Surrogate-model predictions

crystal  theory  remark  work of separation [J m-2]
Ti4O5(100)/body-centered cubic W(110) interface  ML-predicted r2SCAN+rVV10  -  3.5
SrMg(110)/Ta2Te3(20-1) interface  ML-predicted r2SCAN+rVV10  -  1.2
I4/m Ta4N5(100) on Immm Rb2PtS2(011)  ML-predicted r2SCAN+rVV10  this method failed a lab check: work of separation  0.7
Ca(001)/HfC(110) interface  ML-predicted r2SCAN+rVV10  this method has passed no lab check, and failed one on pairs that react  2.7
ZnAl2O4(110)/orthorhombic CaSnO3(100) interface  ML-predicted r2SCAN+rVV10  -  3.2
HoHg(100)/Pd(111) interface  ML-predicted r2SCAN+rVV10  -  4.4
Y2BiO2(001)/TaIr3(111) interface  ML-predicted r2SCAN+rVV10  -  3.1
TbZn(111)/KInTe2(100) interface  ML-predicted r2SCAN+rVV10  this method failed a lab check: work of separation  1.8